Wherever a method is named below, the value is a machine-learned estimate of what it would give, not a calculation or measurement. Some random noise has been added.

At the ML-estimated HSE level, the association energy for neutral defects (positive means attraction) for a Si vacancy neighboring Au on the Si site (V_{Si}–Au_{Si}) in zinc blende SiGe (compositionally ordered alloy) is about 1.2 eV.
As for the C_i defect attached to the B2V cluster in diamond cubic elemental silicon, the interstitial binding energy (relative to the existing neutral cluster and a distant neutral interstitial, positive if bound) with ML-estimated HSE comes out at about 4.60 eV.
Checked the ML-estimated HSE trap binding energy (last interstitial only, all species neutral, positive if trapped) for an extra Mo atom between lattice sites added to a vacancy with two Sb on neighbouring lattice sites in Si-I and got 2.4 eV.
ML-estimated HSE predicts the binding energy for neutral pair from neutral constituents (energy cost of separating the pair) for an Al substitutional on Si neighboring a N substitutional on Si in zinc blende SiGe (F-43m, cubic, an ordered alloy) to be about 1.1 eV.
The short answer is that the ML-estimated HSE association energy (> 0 is attractive) for neutral pair from neutral constituents for Te incorporated on the O sublattice next to an interstitial C atom in ferroelectric orthorhombic HfO2 is about 1.17 eV.
Within the ML-estimated r²SCAN approximation, the segregation energy for an extra Zr atom between lattice sites at the buried interface of PdIn (CsCl type)-covered Ge(001) (remark: an idealized interface) takes the value -2.1 eV.
Modelling iron incorporated on the silicon sublattice neighboring chromium incorporated on the silicon sublattice in zinc-blende SiGe (F-43m, an ordered alloy) with ML-estimated HSE, one finds that the complex binding energy (neutral pair from neutral constituents, isolated defects minus complex) is 0.8 eV.
When Sr on Ge's site next to interstitial Hf in zinc-blende SiGe (F-43m, an ordered alloy) is treated with ML-estimated HSE, the association energy (neutral defects, positive means attraction) is 2.9 eV.
